Rough figures, taken from calculations and perturbed at random.

The approximate DFT (r2SCAN) result for the unrelaxed work of separation of crystalline NbTi in contact with zirconia, with 7 interfacial O atoms per nm² (remark: a learned potential made the glass) is 2.57 J/m².
What does approximate DFT (r2SCAN) give for the unrelaxed work of separation of La₃W in contact with silica (remark: a learned potential made the glass)? 2.58 J/m².
The approximate r²SCAN+rVV10 number for the unrelaxed work of separation of the antimony(011̄2)/1L-MoSi₂N₄ contact is about 0.46 J/m².
Approximate r²SCAN+rVV10 puts the unrelaxed work of separation for the zirconium carbide (100)/1L-phosphorene contact at about 0.8 J/m².
If approximate DFT (r2SCAN) is used for crystalline vanadium in contact with hafnium oxide, with 2 interfacial O atoms per nm² (remark: a learned potential made the glass), the resulting unrelaxed work of separation is about 2.89 J/m².
